Crystal	Space group	Theory	Average sound speed v_avg [km/s]
CaPt2ZnRh	I-4m2	ML-r²SCAN	2.16
SrCaMgSbP	Cmc21	ML-r²SCAN+rVV10	3.16